The (11-23) surface of Rb2TiC3O9 (P63/m) was studied in ML-r²SCAN, where its ionization energy equals 5.96 eV.
monoclinic Rh<sub>2</sub>CdS<sub>4</sub> (C2/m) was studied in ML-r²SCAN+rVV10, where its predicted band gap equals 0.62 eV.
Within ML-r²SCAN+rVV10, melt-quenched amorphous Zr<sub>0.93</sub>N<sub>0.07</sub> (mass density 2.383 g cm⁻³) (remark: a learned potential made the glass) is found to have a Young's modulus of 82 GPa.
rhenium(0001) [P6<sub>3</sub>/mmc] deposited on iridium trifluoride (0001) [R-3c] was studied in ML-r²SCAN+rVV10 with HSE06 band edges (remark: this method failed a lab check), where its electron barrier equals 2.02 eV.
Si<sub>0.9</sub>Sm<sub>0.1</sub>O<sub>1.19</sub>N<sub>0.51</sub> deposited on 1L-MoS<sub>2</sub> was studied in ML-r²SCAN with hybrid band edges (remark: a learned potential made the glass; this method failed a lab check; 4f levels left out), where its electron barrier equals 2.58 eV.
Pd2W3 (R32) was studied in ML-r²SCAN, where its shear modulus equals 101 GPa.
rhombohedral InCs<sub>4</sub>I<sub>5</sub> (R-3m) was studied in ML-r²SCAN+rVV10, where its predicted band gap equals 3.20 eV.
Within ML-r²SCAN+rVV10 with HSE06 band edges, 1L-GaSe in contact with vanadium nitride (100) (remark: this method failed a lab check) is found to have an electron barrier of 0.54 eV.
melt-quenched amorphous Sn<sub>0.79</sub>Si<sub>0.09</sub>In<sub>0.07</sub>Zn<sub>0.05</sub>O<sub>1.92</sub> was studied in ML-r²SCAN (remark: a learned potential made the glass), where its static dielectric constant equals 13.9.
orthorhombic GeMo<sub>4</sub>S<sub>8</sub> (Amm2) was studied in ML-r²SCAN, where its formation energy equals -0.80 eV per atom.
The Te<sub>i</sub> defect in tetragonal BiSr<sub>4</sub>NTe (P4/nmm) was studied in ML-r²SCAN with HSE06 band edges (remark: further charges may be stable), where its transition level above valence band (0/-1) equals 0.90 eV.
tetragonal Zr<sub>9</sub>Si<sub>7</sub>O<sub>32</sub> (I-42m) was studied in ML-r²SCAN, where its predicted band gap equals 4.68 eV.
Within an ML model of a learned potential, melt-quenched amorphous Ge<sub>0.55</sub>Al<sub>0.21</sub>Sr<sub>0.18</sub>La<sub>0.06</sub>O<sub>1.685</sub> is found to have a density of 3.80 g/cm³.
Within ML-r²SCAN with HSE06 band edges, the N<sub>B</sub> defect in hexagonal BN (P6<sub>3</sub>mc) (in the growth that favours it most) (remark: further charges may be stable) is found to have a formation energy with Fermi level in mid gap of 8.26 eV.
Within ML-r²SCAN, monoclinic Ga<sub>3</sub>Ru<sub>2</sub>Ba<sub>4</sub> (C2/m) is found to have a formation energy of -0.28 eV per atom.
Within ML-r²SCAN with HSE06 band edges, the H<sub>i</sub> defect in orthorhombic AgNa<sub>3</sub>O<sub>2</sub> (Ibam) (remark: further charges may be stable) is found to have a transition level above valence band (0/-1) of 1.90 eV.
Ge hopping between interstitial positions in monoclinic Sc<sub>2</sub>Ba<sub>3</sub>Ge<sub>4</sub> (C2/m) (path: the easiest) was studied in ML-r²SCAN on a learned potential's paths, where its migration barrier equals 0.75 eV.
The V<sub>Ba</sub>[0] defect in orthorhombic Cu<sub>3</sub>PdBa (Cmmm) (Ba-rich) was studied in ML-r²SCAN, where its formation energy equals 2.48 eV.
hexagonal UNd<sub>3</sub>O<sub>6</sub>Cl<sub>3</sub> (P6<sub>3</sub>/m) was studied in ML-HSE06 (remark: 4f levels left out), where its predicted band gap equals 2.92 eV.
melt-quenched amorphous Zr<sub>0.1</sub>Ge<sub>0.19</sub>Sb<sub>0.71</sub> was studied in ML-r²SCAN+rVV10 (remark: a learned potential made the glass), where its formation energy equals 0.04 eV/atom.
InAsP (50% P)/In<sub>0.0625</sub>Al<sub>0.75</sub>Ga<sub>0.1875</sub>Sb, coherently strained to (001)-oriented In<sub>0.5</sub>Ga<sub>0.5</sub>As was studied in ML-HSE06+SOC (remark: this method failed a lab check), where its hole barrier from the first layer into the second equals -0.73 eV.
Y<sub>0.5</sub>Bi<sub>0.5</sub>ScO<sub>3</sub>/barium titanate, coherently strained to (001)-oriented SrTiO<sub>3</sub> was studied in an ML model of a dielectric-dependent hybrid+SOC (remark: this method failed a lab check), where its electron barrier from the first layer into the second equals -1.81 eV.
Within ML-r²SCAN+rVV10, palladium(001) on top of boron nitride (0001) (layered boron nitride structure) (remark: this method failed a lab check) is found to have a work of separation of 0.64 J/m².
The (116) surface of NbSi2 (I4/mmm) was studied in ML-RPBE, where its adsorption energy of H by RPBE equals -0.20 eV.
orthorhombic PdCo (Pmma) was studied in ML-r²SCAN, where its bulk modulus equals 189 GPa.
Within ML-r²SCAN, BiPt3O8 (P63mc) is found to have a predicted band gap of 0.00 eV.
Within ML-r²SCAN, the V<sub>Sc</sub>[0] defect in orthorhombic TiZnSc (Imma) (Sc-rich) is found to have a formation energy of 2.64 eV.
titanium nitride (001) on top of strontium molybdate (001) (scheelite structure) was studied in ML-r²SCAN+rVV10 with HSE06 band edges, where its electron barrier equals 0.44 eV.
triclinic La<sub>6</sub>SiSb<sub>2</sub>Se<sub>3</sub> (P-1) was studied in ML-r²SCAN+rVV10, where its formation energy equals -1.80 eV per atom.
trigonal GeTiTe<sub>4</sub> (P-3m1) was studied in ML-r²SCAN+rVV10, where its formation energy equals -0.39 eV per atom.
amorphous Zr58Hf33La9 oxynitride with 14% N was studied in ML-r²SCAN+rVV10 (remark: a learned potential made the glass), where its Young's modulus equals 138 GPa.
monoclinic ordered Mg<sub>0.5</sub>Cd<sub>0.5</sub>Te (Cm) was studied in ML-r²SCAN+rVV10, where its formation energy equals -0.75 eV per atom.